Sr21Ca7Th8O44 (P4/nmm) / ML-r²SCAN+U / B_0 100 GPa
BaNdGa4RhO10 (Cmmm) / ML-r2SCAN / B_0 156 GPa
HfGe2Sn5 (I4/mmm) / ML-r2SCAN / B_0 66 GPa
Li2CaLuMgBN4 (Pc) / ML-r2SCAN / B_0 107 GPa
CaMg3Al9Sn3 (P4) / ML-r2SCAN / B_0 59 GPa
YRh6P4 (P-6) / ML-r2SCAN / B_0 210 GPa
Na6Sr9(PO4)8 (P-1) / ML-r²SCAN+U / B_0 74 GPa
Y4Cu3Ga (Amm2) / ML-PBEsol / B_0 72 GPa
Mg3B6C8 (C2221) / ML-r2SCAN / B_0 167 GPa
KMg3Cd3GeAs3S12 (P21) / ML-r²SCAN+rVV10 / B_0 32.3 GPa
La2NbGaRuN3 (Pnma) / ML-r2SCAN / B_0 153 GPa
Sc2Si2SeS4Cl4 (P1) / ML-r2SCAN / B_0 11.9 GPa